Formula  Symmetry  System  Functional  Remark  Result
InxGa1−xN (x = 0.125)/AlxGa1−xN (x = 0.875) interface, strained to GaN (10−10)  -  -  ML-HSE06 with spin–orbit coupling  this method failed a lab check  valence band lineup (first layer measured from the second layer) 0.7 eV
orthorhombic SrCaGe (100) with a cubic TiN (100) overlayer  -  -  ML-r2SCAN+rVV10 with HSE06 band edges  this method failed a lab check  Schottky barrier height for electrons 0.6 eV
Al7CrO12 (aluminum chromium oxide)  R-3  -  ML-r2SCANh  -  high-frequency dielectric constant 3.3
K2LiAl3F12  R-3m  -  ML-r²SCAN  -  mh 15 m₀
Cu2ZnSnO4 (copper zinc tin oxide)  Pbcn  -  ML-r2SCAN+rVV10  -  mh 3.2 m₀
SiSnBi4S4O10  P1  -  ML-r²SCAN  -  directionally averaged lattice thermal conductivity κl at 300 K for a monoisotopic composition (Peierls–Boltzmann equation, r2SCAN) 0.7 W/m·K
Mg4Sn  Imma  (011) surface  ML-r²SCAN  -  surface energy σ 0.6 J m⁻²
a-Y0.7Lu0.3O1.5/4H-SiC interface  -  -  ML-r2SCAN with hybrid band edges  a learned potential made the glass; this method failed a lab check  CBO (insulator relative to the semiconductor) -0.1 eV